| Formula | Space group | Theory | Remark | Result |
|---|---|---|---|---|
| GeSbRuO$_5$(02-21) slab | R3m | ML-r2SCAN | - | surface energy 0.70 J/m2 |
| rhombohedral BiI$_3$(01-12)/monoclinic Al$_2$Ge$_2$O$_7$(110) | - | ML-r2SCAN+rVV10 | this method failed a lab check | work of separation 0.35 J/m² |